Estimates for ideal, clean interfaces

{"compound": "Ca(100) [Fm-3m]/ZrRh3(100) [Pm-3m]", "method": "ML-estimated r2SCAN+rVV10", "work of interfacial separation [J/m^2]": 3}
{"compound": "Ag(111) [Fm-3m]/Sr(10-11) [P63/mmc]", "method": "ML-estimated r2SCAN+rVV10", "work of interfacial separation [J/m^2]": 1.6}
{"compound": "Rh(111) on a TaB(111) substrate", "method": "ML-estimated r2SCAN+rVV10", "remark": "this method has passed no lab check, and failed one on pairs that react", "work of separation (WoS) [J/m^2]": 5.3}
{"compound": "Ta(110) on a ScN(001) substrate", "method": "ML-estimated r2SCAN+rVV10", "remark": "this method failed its lab check", "work of separation (WoS) [J/m^2]": 2.3}
{"compound": "Pt(100) [Fm-3m]/Rb2Se(110) [Fm-3m]", "method": "ML-estimated r2SCAN+rVV10", "remark": "this method failed a lab check: work of separation", "work of interfacial separation [J/m^2]": 1.4}
{"compound": "Pt6Si5(001) [P21/m]/Sb2Te2Se(0001) [R-3m]", "method": "ML-estimated r2SCAN+rVV10", "remark": "this method failed a lab check: work of separation", "work of interfacial separation [J/m^2]": 1}
{"compound": "PdGa(100) [P213]/CdUO4(010) [Cmmm]", "method": "ML-estimated r2SCAN+rVV10", "remark": "this method failed a lab check: work of separation", "work of interfacial separation [J/m^2]": 1}
{"compound": "LiGa(111) [Fd-3m]/Nb3Te(111) [Pm-3n]", "method": "ML-estimated r2SCAN+rVV10", "work of interfacial separation [J/m^2]": 2.4}
{"compound": "P6/mmm MgB2(10-11) on Pmn21 WTe2(001)", "method": "ML-estimated r2SCAN+rVV10", "work of interfacial separation [J/m^2]": 0.5}
{"compound": "NbAu2(10-10) [P6/mmm]/ZrMo2(111) [Fd-3m]", "method": "ML-estimated r2SCAN+rVV10", "work of interfacial separation [J/m^2]": 5.5}
{"compound": "Re(0001) on a Mg-terminated MgB2(0001) substrate", "method": "ML-estimated r2SCAN+rVV10", "remark": "this method has passed no lab check, and failed one on pairs that react", "work of separation (WoS) [J/m^2]": 3.2}
{"compound": "Pnma Co2Si(100) on Pm-3m LaAlO3(110)", "method": "ML-estimated r2SCAN+rVV10", "remark": "this method failed a lab check: work of separation", "work of interfacial separation [J/m^2]": 1.8}
{"compound": "CdS(10-10) [P63mc]/RbLuSe2(11-20) [R-3m]", "method": "ML-estimated r2SCAN+rVV10", "work of interfacial separation [J/m^2]": 0.7}
{"compound": "Ta2C(10-10) [P-3m1]/WB2(10-12) [P63/mmc]", "method": "ML-estimated r2SCAN+rVV10", "work of interfacial separation [J/m^2]": 5.3}
{"compound": "TiN(001) on an IrO2(101) substrate", "method": "ML-estimated r2SCAN+rVV10", "remark": "this method has passed no lab check, and failed one on pairs that react", "work of separation (WoS) [J/m^2]": 2.8}
{"compound": "V(110) on a polar orthorhombic hafnia-type HfO2(100) substrate", "method": "ML-estimated r2SCAN+rVV10", "remark": "this method failed a lab check: a work of adhesion's change between two substrates", "work of separation (WoS) [J/m^2]": 2.8}
{"compound": "NdCd(111) [Pm-3m]/YNiBi(100) [F-43m]", "method": "ML-estimated r2SCAN+rVV10", "remark": "this method failed a lab check: work of separation", "work of interfacial separation [J/m^2]": 2.1}
{"compound": "GaN(11-20) [P63mc]/CaO(100) [Fm-3m]", "method": "ML-estimated r2SCAN+rVV10", "work of interfacial separation [J/m^2]": 0.8}
{"compound": "Cd(0001) on a Ta3N5(110) substrate", "method": "ML-estimated r2SCAN+rVV10", "remark": "this method failed its lab check", "work of separation (WoS) [J/m^2]": 0.8}
{"compound": "ZrTe(10-10) [P-6m2]/ZnSb(010) [Pbca]", "method": "ML-estimated r2SCAN+rVV10", "remark": "this method failed a lab check: work of separation", "work of interfacial separation [J/m^2]": 0.3}
{"compound": "NbP(101) [I41md]/ZrTe(11-20) [P-6m2]", "method": "ML-estimated r2SCAN+rVV10", "work of interfacial separation [J/m^2]": 2.3}
{"compound": "Y3Ge5(001) [Fdd2]/SrTiO3(100) [Pm-3m]", "method": "ML-estimated r2SCAN+rVV10", "remark": "this method failed a lab check: work of separation", "work of interfacial separation [J/m^2]": 1.1}
{"compound": "TiSe2(0001) [P-3m1]/ZnTe(100) [F-43m]", "method": "ML-estimated r2SCAN+rVV10", "remark": "this method failed a lab check: work of separation", "work of interfacial separation [J/m^2]": 0.3}
{"compound": "YSi2(001) [I41/amd]/Ca4Al6O13(100) [I-43m]", "method": "ML-estimated r2SCAN+rVV10", "remark": "this method failed a lab check: work of separation", "work of interfacial separation [J/m^2]": 0.7}